Estimated by a model fitted to DFT

[ML-r2SCAN+rVV10] Al(111) on MgF2(101) (rutile structure) (remark: this method failed a lab check: a work of adhesion's change between two substrates): ideal work of separation = 0.33 J m-2
[ML-r2SCAN+rVV10] Im-3m Mo(110) on top of P6/mmm YB2(11-20): ideal work of separation = 3.72 J m-2
[ML-r2SCAN+rVV10] Im-3m Na(110) on top of Fd-3m ZnAl2O4(110) (remark: this method failed a lab check: work of separation): ideal work of separation = 1.21 J m-2
[ML-r2SCAN+rVV10] R-3m Bi(0001) on top of P6/mmm ZrB2(11-20): ideal work of separation = 1.38 J m-2
[ML-r2SCAN+rVV10] P4/mmm TaRu(110) on Pnma Cr3C(010): ideal work of separation = 5.74 J m-2
[ML-r2SCAN+rVV10] I4_1/amd LuVO4(100) on top of P4mm BaTiO3(100): ideal work of separation = 0.93 J m-2
[ML-r2SCAN+rVV10] Fd-3m ZrMo2(110) on Pnma Ca2GeO4(010) (remark: this method failed a lab check: work of separation): ideal work of separation = 1.78 J m-2
[ML-r2SCAN+rVV10] P6/mmm YbSi2(11-20) on top of F-43m CdS(111)A (remark: this method failed a lab check: work of separation): ideal work of separation = 1.24 J m-2
[ML-r2SCAN+rVV10] P63/mmc Ta4AlC3(0001) on P63/mmc Hf(10-10): ideal work of separation = 4.42 J m-2
[ML-r2SCAN+rVV10] P63/mmc Nb2GaC(10-10) on R-3m YOF(0001) (remark: this method failed a lab check: work of separation): ideal work of separation = 0.67 J m-2
[ML-r2SCAN+rVV10] Pm-3m ZrRu(110) on P4/nmm PbBrF(001) (remark: this method failed a lab check: work of separation): ideal work of separation = 1.11 J m-2
[ML-r2SCAN+rVV10] R-3m Sb2Te2Se(0001) on top of R-3m CsICl2(01-12): ideal work of separation = 0.16 J m-2
[ML-r2SCAN+rVV10] Pnma IrGe(101) on top of Pm-3m SrMg(110): ideal work of separation = 2.46 J m-2
[ML-r2SCAN+rVV10] P6_3/mmc Tc(10-10) on top of Fm-3m Ag(100): ideal work of separation = 2.88 J m-2
[ML-r2SCAN+rVV10] Ag(111) on BeO(11−20) (wurtzite structure) (remark: this method failed a lab check: a work of adhesion's change between two substrates): ideal work of separation = 0.51 J m-2
[ML-r2SCAN+rVV10] R-3m RbLaO2(10-14) on top of Fm-3m Mg2Si(110): ideal work of separation = 0.8 J m-2
[ML-r2SCAN+rVV10] P42/mnm TaO2(101) on I-42d AgAlS2(103) (remark: this method failed a lab check: work of separation): ideal work of separation = 1.33 J m-2
[ML-r2SCAN+rVV10] Pm-3m ZrRh3(100) on top of Fd-3m ZrMo2(111): ideal work of separation = 5.53 J m-2
[ML-r2SCAN+rVV10] Ba(110) on BaWO4(101) (scheelite structure) (remark: this method failed a lab check: a work of adhesion's change between two substrates): ideal work of separation = 0.67 J m-2
[ML-r2SCAN+rVV10] P-3m1 Pr2O3(01-11) on top of I4_1/a CaZnF4(112): ideal work of separation = 1.44 J m-2
[ML-r2SCAN+rVV10] Pm-3m TbHg(111) on top of Fd-3m Si(111) (remark: this method failed a lab check: work of separation): ideal work of separation = 2.79 J m-2
[ML-r2SCAN+rVV10] R-3m TlSbTe2(10-14) on top of I4/mmm Rb2CaH4(001): ideal work of separation = 0.33 J m-2
[ML-r2SCAN+rVV10] P6_3/mmc Nb2GaC(10-10) on top of Cmcm BaZnOS(110) (remark: this method failed a lab check: work of separation): ideal work of separation = 1.87 J m-2
[ML-r2SCAN+rVV10] P6/mmm YbSi2(11-20) on P63/mmc InSe(0001) (remark: this method failed a lab check: work of separation): ideal work of separation = 0.6 J m-2
[ML-r2SCAN+rVV10] Pm-3m LaSn3(111) on top of C2/m TaAs2(10-1): ideal work of separation = 1.27 J m-2
[ML-r2SCAN+rVV10] P-6m2 NbN(10-11) on top of P2/c YTaO4(001) (remark: this method failed a lab check: work of separation): ideal work of separation = 2.31 J m-2
[ML-r2SCAN+rVV10] Pbcn FeAl3Si2(110) on top of Fd-3m ScNi2(111): ideal work of separation = 4.2 J m-2
[ML-r2SCAN+rVV10] P4_2/mnm RuO2(101) on top of Fm-3m Ca(100): ideal work of separation = 3.79 J m-2
[ML-r2SCAN+rVV10] Pm-3m LiTl(110) on top of P6_3mc CdS(11-20) (remark: this method failed a lab check: work of separation): ideal work of separation = 0.87 J m-2
[ML-r2SCAN+rVV10] F-43m BN(111)A on Fd-3m C(111): ideal work of separation = 5.65 J m-2
[ML-r2SCAN+rVV10] zinc blende-type SiC(110) covered by CuPd(110) (remark: this method failed its lab check): ideal work of separation = 3.25 J m-2
[ML-r2SCAN+rVV10] R-3m CdCN2(11-20) on top of Cmc2_1 Bi2GeO5(100): ideal work of separation = 1.16 J m-2